Estimates from a network trained on simulations for real and hypothetical materials.

ML-r2SCAN+rVV10 shifted to the HSE06 gap run on C16H16NOPt in P21 finished: photon energy hν at the 10 per micron onset of direct absorption = 3.18 eV
ML-r2SCAN+U+rVV10 shifted to the HSE06 gap run on NaIn2UI6 in R3 finished: photon energy hν at the 10 per micron onset of direct absorption = 3.21 eV
ML-r2SCAN shifted to the HSE06 gap run on Zn₄RbN₃ in P4/mmm finished: photon energy hν at the 10 per micron onset of direct absorption = 3.01 eV
ML-r2SCAN+rVV10 shifted to the HSE06 gap run on YHgCsCl₆ in P-31c finished: photon energy hν at the 10 per micron onset of direct absorption = 4.92 eV
ML-r2SCAN+U shifted to the HSE06 gap run on Rh₃V₆K₂Cl₂F₁₉ in P1 finished: photon energy hν at the 10 per micron onset of direct absorption = 1.58 eV
ML-r2SCAN+U shifted to the HSE06 gap run on Tl2FeO3 in C2/c finished: photon energy hν at the 10 per micron onset of direct absorption = 2.59 eV
ML-r2SCAN shifted to the HSE06 gap run on ordered RbTa₀.₅Nb₀.₅Se₂ in P-6m2 finished: photon energy hν at the 10 per micron onset of direct absorption = 1.61 eV
ML-r2SCAN+U shifted to the HSE06 gap run on RuNiPtSrO₆ in I-4 finished: photon energy hν at the 10 per micron onset of direct absorption = 2.27 eV
ML-r2SCAN+U+rVV10 shifted to the HSE06 gap run on N₂H₈VO₈P₂ in P4bm finished: photon energy hν at the 10 per micron onset of direct absorption = 6.92 eV
ML-r2SCAN+U shifted to the HSE06 gap run on ULi₄F₈ in Pnma finished: photon energy hν at the 10 per micron onset of direct absorption = 7.41 eV
ML-r2SCAN shifted to the HSE06 gap run on NaLiZnTe2 in P3m1 finished: photon energy hν at the 10 per micron onset of direct absorption = 3.10 eV
ML-r2SCAN shifted to the HSE06 gap run on Na2Rh2NpS6 in C2/m finished: photon energy hν at the 10 per micron onset of direct absorption = 2.52 eV
ML-r2SCAN+U shifted to the HSE06 gap run on AlO₂Ag in Pnma finished: photon energy hν at the 10 per micron onset of direct absorption = 4.20 eV
ML-r2SCAN shifted to the HSE06 gap run on Ba2CaSO6 in Fm-3m finished: photon energy hν at the 10 per micron onset of direct absorption = 6.73 eV
ML-r2SCAN shifted to the HSE06 gap run on Sr2Rh3O8 in C2/m finished: photon energy hν at the 10 per micron onset of direct absorption = 1.51 eV
ML-r2SCAN shifted to the HSE06 gap run on LuSr₃O₃Cl₃ in Pnma finished: photon energy hν at the 10 per micron onset of direct absorption = 6.77 eV
ML-r2SCAN+rVV10 shifted to the HSE06 gap run on C₂₄H₁₄F₁₂Na₄O₈Ir₂ in C2/m finished: photon energy hν at the 10 per micron onset of direct absorption = 4.48 eV
ML-r2SCAN shifted to the HSE06 gap + SOC run on NpTlCs₂O₆ in I4/mmm finished: photon energy hν at the 10 per micron onset of direct absorption = 3.62 eV
ML-r2SCAN+rVV10 shifted to the HSE06 gap run on Rb₆TeSe₂ in P-3m1 finished: photon energy hν at the 10 per micron onset of direct absorption = 3.42 eV
ML-r2SCAN+rVV10 shifted to the HSE06 gap run on Sr₈AsP₃Cl₄ in R-3m finished: photon energy hν at the 10 per micron onset of direct absorption = 2.66 eV
ML-r2SCAN+rVV10 shifted to the HSE06 gap run on HoGeTe₃ in R-3 finished: photon energy hν at the 10 per micron onset of direct absorption = 2.09 eV
ML-r2SCAN shifted to the HSE06 gap run on Au₃Rb₂Cs in P4/mmm finished: photon energy hν at the 10 per micron onset of direct absorption = 2.33 eV
ML-r2SCAN+rVV10 shifted to the HSE06 gap run on Sr2(OH)Br in P21/m finished: photon energy hν at the 10 per micron onset of direct absorption = 5.41 eV
ML-r2SCAN shifted to the HSE06 gap run on NbY₃O₇ in P-1 finished: photon energy hν at the 10 per micron onset of direct absorption = 5.09 eV